Estimates, from a fitted model

Columns: ML-estimated fundamental band gap [eV]; ML-estimated volume per atom [Å³/atom]; ML-estimated Debye temperature [kelvins]; ML-estimated melting point [kelvins]
CsPr0.56Er0.44S2: 3.48 29.9 236 1803
Li0.99Rb0.01BC: 1.50 7.86 1065 1820
PS0.9Te0.1: 2.38 24.3 210 619
Fe5NaBaO9 (P2_1/c, No. 14): 1.95 13.23 420 1611
SrLa1.8Ga0.2Se4: 2.18 27.0 231 1725
Eu0.22Te3Sb1.78: 0.30 31.9 166 881
Li2BeGeSe4: 2.48 21.4 276 1101
Rb4Sb2CuCl12: 1.31 29.6 165 656